# Learned estimates of DFT results

| Formula | Space group | Case | Method | Ionisation energy [eV] |
|---|---|---|---|---|
| orthorhombic Mg3Zr2O7(100) surface | Cmcm | - | ML-r²SCAN | 6.1 |
| orthorhombic BaAsF5(100) surface | Pbcm | - | ML-r²SCAN | 7.3 |
| LiAlGeSe4 | I-4 | (112) surface | ML-r²SCAN+rVV10 | 6.0 |
| orthorhombic CsZnAlAs2(110) surface | Cmme | - | ML-r²SCAN+rVV10 | 3.6 |
| tetragonal Mn2SeF2(001) surface | I-4m2 | - | ML-r²SCAN+rVV10 | 5.8 |
| AlVO4 | P-1 | (01-1) surface | ML-r²SCAN+U+rVV10 | 7.4 |
| hexagonal Np2ONS(0001) surface | P63/mmc | - | ML-r²SCAN+rVV10 | 4.3 |
| orthorhombic Ca2SnTe4(010) surface | Cmcm | - | ML-r²SCAN+rVV10 | 5.4 |